Estimates only: a machine-learned model predicted what each named method would give, and no value below is a calculation or measurement. Some random noise has been added.

For rutile SnO2 containing one Si atom in place of a host Sn atom and interstitial B as nearest neighbours, the defect binding energy (pair and separate parts all uncharged, positive means bound) expected from ML-HSE06 is 1.6 eV.
In ML-r2SCAN, the interfacial dopant segregation energy associated with substitutional B on the Si site at the plane of contact between WC (WC type) and Si(001) (remark: an idealized interface) is -1.00 eV.
Based on ML-r2SCAN, the dopant segregation energy (best interface site relative to the semiconductor interior, negative if the interface is preferred) for the Cl_i defect placed at the Ti2Cu3-on-Ge(001) interface (remark: an idealized interface) is estimated at -3.4 eV.
The trap binding energy (last interstitial only, all species neutral, positive if trapped) that ML-HSE06 assigns to one Ni atom in an interstitial position added to a vacancy whose nearest neighbours include two Bi in Si (Fd-3m) is 2.0 eV.
With the ML-r2SCAN functional, the work of separation for the NiAl(110)-on-TiB(101) (FeB structure) interface carrying an amount of C equivalent to 0.83 ML (remark: not checked against measurements) works out to 2.2 J/m2.
Going by ML-r2SCAN, the interfacial work of separation for RuAl(110) on Sr-ended SrZrO3(101) (orthorhombic perovskite structure) with H at 2/3 monolayer coverage between them (remark: not checked against measurements) should be about 0.6 J/m².
The ML-r2SCAN prediction for the separation energy per unit area (after relaxation, impurity kept on the side that minimizes the energy) of the CuZn(110)/rock salt-type MgO(110) interface with 1/2 ML of N (remark: not checked against measurements) is 1.3 J/m2.
We report the ML-r2SCAN relaxed adhesion energy (work per area to split the interface, minimized over which surface keeps the impurity) for Bi(0001) in contact with anti-rutile-type Ti2N(111) across an interface containing 2.3 atoms of O per square nanometre (remark: not checked against measurements) as 0.4 J/m².
With exchange and correlation described by ML-HSE06, the pair binding energy (energy of the isolated neutral defects minus that of the neutral pair) for F at an interstitial site paired with the Sb-on-S substitution at nearest-neighbour distance in zinc-blende ZnS is 1.3 eV.
The ML-r2SCAN value of the relaxed separation work (lower of the values for leaving the impurity on the film or on the substrate) for Cu3Au(111) on rock salt-type MgO(001) with a sheet density of 9.8e14 Ti atoms per cm² trapped beneath the film (remark: not checked against measurements) is about 1.77 J/m2.
Property: pair binding energy (neutral charge states, negative if unbound); system: a single Cr interstitial adjacent to substitutional Pd on the Ge site in Ge (Fd-3m); ML-HSE06 value: 1.88 eV.
